Estimates, from a fitted model

# ML-estimated bandgap [eV]; ML-estimated volume modulus [GPa]
Al0.6InGa0.4Te3 (Cc), 1.22, 28
CsDyGeSe4 (P212121), 2.22, 21
Na3VO4, 3.67, 47
KPt2Se3, 1.36, 29
Ge3Sb0.75Bi2.25O10.5, 3.52, 62
PrCoO2, 1.25, 120
Cs0.99Rb0.01AuO, 2.00, 26
PbFe2Ge2O8, 2.39, 90
Ca13Nb2CrN13, 1.72, 100
Gd0.03O2Ti0.97, 3.25, 200
Lu2PtSe4, 0.98, 65
InP0.95Sb0.05, 1.23, 67
SnH6OBr3Cl3, 4.15, 12
Rb3Sm(AsSe4)2, 1.64, 17
In0.28Ga0.72As0.2P0.8, 2.02, 79
KCu2BCl2O3, 2.96, 30